ML estimates (not simulated directly)

ML-DD-RSH-CAM run on Mg2TeSe (space group Cm), Co on Mg's site (remark: further charges may be stable) finished: transition level above valence band (0/-1) = 2.85 eV
ML-HSE06 run on ordered Ga₀.₇₅Al₀.₂₅Sb (space group P4̄3m), Cr substituting for Ga (remark: further charges may be stable) finished: transition level above valence band (0/-1) = 0.30 eV